Estimates, from a fitted model

Columns: ML-estimated enthalpy of formation [eV/atom]; ML-estimated shear modulus G [GPa]; ML-estimated volume per atom [Å^3]; ML-estimated melting point [kelvins]
ZrPI: -1.25 20 28.1 1511
Cr₂Se₃O₁₂: -1.20 38 13.25 1115
Ba5Nb2O10: -3.13 34 17.45 2036
NaDyCl₄: -2.43 10 26.5 865
La₂O (#139): -2.05 32 24.3 1851
EuH12Cl3S6: -0.61 6.4 15.80 470
K₃MoN₃: -0.48 17 20.0 1005
Cs₃GdCl₆: -2.45 7.5 37.8 1044